ML-r2SCAN+rVV10 gives amorphous Hf53S30Te17 (remark: a learned potential made the glass) a ρ of 10.31 g cm⁻³. ML-r2SCAN+rVV10 predicts that amorphous Te64Ga31S5 (remark: a learned potential made the glass) has a ρ of 5.28 g cm⁻³. ML-r2SCAN+rVV10 predicts that amorphous Al0.83Si0.09B0.08O0.89N0.44 (remark: a learned potential made the glass) has a ρ of 3.01 g cm⁻³. ML-r2SCAN+rVV10 gives amorphous Te83Si17 oxide (remark: a learned potential made the glass) a ρ of 5.15 g cm⁻³. ML-r2SCAN+rVV10 predicts that amorphous Fe50Al42C8 oxide (remark: a learned potential made the glass) has a ρ of 4.06 g cm⁻³. ML-r2SCAN+rVV10 predicts that amorphous Si78Y13Zr9 oxynitride with 30% N (remark: a learned potential made the glass) has a ρ of 3.24 g cm⁻³. ML-r2SCAN+rVV10 predicts that amorphous La61Ba28Hf11 oxide (remark: a learned potential made the glass) has a ρ of 6.22 g cm⁻³. ML-r2SCAN+rVV10 predicts that amorphous Si0.63Hf0.37O1.36N0.43 (remark: a learned potential made the glass) has a ρ of 5.11 g cm⁻³. ML-r2SCAN+rVV10 predicts that amorphous Hf53Nb43Al4 oxide (remark: a learned potential made the glass) has a ρ of 6.84 g cm⁻³. ML-r2SCAN gives amorphous Ni52Al48 (remark: a learned potential made the glass) a ρ of 5.93 g cm⁻³. ML-r2SCAN+rVV10 gives amorphous Ge20Sb15Te65 (remark: a learned potential made the glass) a ρ of 5.62 g cm⁻³. ML-r2SCAN+rVV10 gives amorphous Si0.62La0.32Al0.06O1.53N0.19 (remark: a learned potential made the glass) a ρ of 3.99 g cm⁻³.